compound; symmetry; system; method; isotopically pure lattice thermal conductivity [W/(m K)]
LaGaP2; C2; temp. 300 K; ML-DFT (r2SCAN); 2.30